Surrogate-model predictions

Crystal, Functional, Separation work [J m⁻²]
cubic HoRh(110) grown on orthorhombic MoP2(111), ML-r²SCAN+rVV10, 3.06